A fitted model's guesses (not calculations)

Pt (111) bonded to BaO-terminated BaZrO<sub>3</sub> (001) by ML-r2SCAN+rVV10 with HSE06 band edges -> electron barrier 2.58 eV
Pd (001) bonded to HfSiO<sub>4</sub> (100) by ML-r2SCAN+rVV10 with HSE06 band edges -> electron barrier 3.23 eV
ML MoSSe (Se side down) supported on Mo (111) by ML-r2SCAN+rVV10 -> unrelaxed work of separation 1.58 J/m²
AlAs<sub>1−x</sub>Sb<sub>x</sub> (x = 0.125)/ZnS<sub>0.75</sub>Se<sub>0.0625</sub>Te<sub>0.1875</sub> heterostructure on GaP(110) by ML-HSE06 + spin-orbit coupling (remark: this method failed a lab check) -> hole barrier from the first layer into the second 0.93 eV